Estimates, from a fitted model

For each compound: ML-estimated enthalpy of formation from the elements [eV per atom]; ML-estimated point of fusion [kelvins]; ML-estimated Debye temperature [kelvins]
thallium tin triiodide (TlSnI3) (Cmcm): -0.58 568 109
Li2TiGe3O9: -2.31 1300 527
FeI3: -0.30 619 120
K2RuF6: -2.57 881 267
LiAl3: -0.12 945 504
Na0.95Li0.05TaO3 (R3c): -2.88 1934 494
holmium hexaboride (HoB6) (Pm-3m): -0.44 2696 613
Se3Sn: -0.36 851 182
Al2SbCu: -0.12 874 310
AgSNO: -0.09 555 173
YTa2 (P4_2/mnm): 0.00 2065 192
BaS6: -0.73 687 195
TiSn3 (I4/mmm): -0.26 1094 251
La2Te2O9: -2.34 1631 378
Cs3P: -0.39 752 108
TbSiNi2 (Fm-3m): -0.72 1631 330
Zr3Sb4: -0.80 1805 281
Sr0.04Ca0.96CO3: -2.53 1331 489
SbSe2: -0.21 831 172
In2Fe4TeO12: -1.67 1602 511
magnesium selenate (MgSeO4): -1.67 1164 482
Cs2NaYNbBr11: -1.71 778 121
O4V5: -2.05 2310 565
BaZrGe3Se6O21: -1.65 1067 322